Surrogate-model predictions for known or invented materials (not calculations)

* RhTe2–1L GeS interface: ML-r2SCAN+rVV10 with HSE06 band edges (remark: this method failed a lab check) electron barrier 1.71 eV
* CuZn(110)–1L ZrNCl interface: ML-r2SCAN+rVV10 with HSE06 band edges (remark: this method failed a lab check) electron barrier 0.26 eV
* Bi(01-12)–1L Bi2Te3 interface: ML-r2SCAN+rVV10 with HSE06 band edges (remark: this method failed a lab check) electron barrier -0.65 eV
* NiSi2(110)–1L MoSe2 interface: ML-r2SCAN+rVV10 with HSE06 band edges (remark: this method failed a lab check) electron barrier 0.99 eV
* RuO2(110)–1L phosphorene interface: ML-r2SCAN+rVV10 with HSE06 band edges (remark: this method failed a lab check) electron barrier 0.35 eV
* HfTe2–1L ZrS3 interface: ML-r2SCAN+rVV10 with HSE06 band edges (remark: this method failed a lab check) electron barrier 0.27 eV
* monolayer PdS2 on Pt(110): ML-r2SCAN+rVV10 with HSE06 band edges (remark: this method failed a lab check) electron barrier 0.79 eV
* NiAl(110)–1L SnSe2 interface: ML-r2SCAN+rVV10 with HSE06 band edges (remark: this method failed a lab check) electron barrier 0.36 eV
* CoSi2(110)–1L SnS interface: ML-r2SCAN+rVV10 with HSE06 band edges (remark: this method failed a lab check) electron barrier 1.10 eV
* monolayer ZrNCl on Sn(101): ML-r2SCAN+rVV10 with HSE06 band edges (remark: this method failed a lab check) electron barrier 0.18 eV
* Pd(100)–1L ZrS2 interface: ML-r2SCAN+rVV10 with HSE06 band edges (remark: this method failed a lab check) electron barrier 0.63 eV
* VTe2–1L α-In2Se3 (tetrahedral In down) interface: ML-r2SCAN+rVV10 with HSE06 band edges (remark: this method failed a lab check) electron barrier 0.87 eV
* monolayer SnSe on TiS2: ML-r2SCAN+rVV10 with HSE06 band edges (remark: this method failed a lab check) electron barrier 1.56 eV
* monolayer Sb2Te3 on Mo(110): ML-r2SCAN+rVV10 with HSE06 band edges (remark: this method failed a lab check) electron barrier -0.27 eV
* monolayer arsenene on NiAl(110): ML-r2SCAN+rVV10 with HSE06 band edges (remark: this method failed a lab check) electron barrier 0.66 eV
* CoSi2(111)–1L WS2 interface: ML-r2SCAN+rVV10 with HSE06 band edges (remark: this method failed a lab check) electron barrier 1.32 eV